Approximate values: calculated results with some random noise added.

We report the approximate HSE06 transition level below conduction band (+3/0) for the Si-Mg pair (Si_C–Mg_Si) in 4H-SiC as about 1.95 eV.
Within approximate PBE0, the metastable transition level above valence band (+2/+1) for the N-Al pair (N_O–Al_Hf) in ordered Hf0.5Zr0.5O2 (Pc, modeled as an ordered alloy) comes to about 2.40 eV.
Approximate r²SCAN predicts the metastable transition level above valence band (+1/0) for the Ga-Cl pair (Ga_Zr–Cl_O) in monoclinic ZrO2 (P21/c) to be 0.14 eV.
Turning to the H-vacancy pair (H_i–Vac_Al) in AlN (remark: v_Al can rearrange into a lower defect), the approximate HSE06 binding energy (positive if they attract) (v_Al(-3) + H_i(+1) → v_Al–H_i(-2)) amounts to about 4.15 eV.
